Machine-learning estimates.

Within ML-r2SCAN with HSE06 band edges, Mg on Y's site in Y5ScN6 in C2/m (remark: further charges may be stable) is found to have a trap level Et − Ev (0/-) of 0.00 eV.